* amorphous Hf73Si23Sc4 oxide: ML-r²SCAN with HSE06's shift (remark: a learned potential made the glass; this method failed a lab check) predicted Tauc band gap 5.68 eV
* amorphous Ga24Sb26Se50: ML-r²SCAN with HSE06's shift (remark: a learned potential made the glass; this method failed a lab check) predicted Tauc band gap 1.02 eV
* glassy Si₀.₇₆Zn₀.₂₄O₁.₇₆: ML-r²SCAN with HSE06's shift (remark: a learned potential made the glass; this method failed a lab check) predicted Tauc band gap 4.99 eV
* glassy Zr₀.₅₃Hf₀.₂₅Te₀.₂₂O₂: ML-r²SCAN with HSE06's shift (remark: a learned potential made the glass; this method failed a lab check) predicted Tauc band gap 4.23 eV